crystal	symmetry	functional	surface energy per unit area [J m-2]
(1 0 0) BaPd2Ga surface	Pnma, #62	ML-r2SCAN	0.77
(11-20) MgSbSiF9 surface	R3c, #161	ML-r2SCAN+rVV10	0.41